ML-DFT-r2SCAN predicts that amorphous SiTaTiON (26.6 at.% Si, 5.5 at.% Ta, 2.4 at.% Ti, 52.3 at.% O and 13.1 at.% N) (remark: a learned potential made the glass) has a formation energy of -2.48 eV/atom.
ML-DFT-r2SCAN gives amorphous strontium silicon magnesium calcium oxide (Si/(Sr+Si+Mg+Ca) = 0.39, Mg/(Sr+Si+Mg+Ca) = 0.1, Ca/(Sr+Si+Mg+Ca) = 0.08) (remark: a learned potential made the glass) a formation energy of -3.16 eV/atom.
ML-DFT-r2SCAN predicts that amorphous aluminum silicon titanium oxide (Si/(Al+Si+Ti) = 0.32, Ti/(Al+Si+Ti) = 0.14) (remark: a learned potential made the glass) has a formation energy of -3.05 eV/atom.
ML-DFT-r2SCAN gives amorphous silicon yttrium aluminum oxide (Si0.88Y0.07Al0.05O1.94) (remark: a learned potential made the glass) a formation energy of -2.98 eV/atom.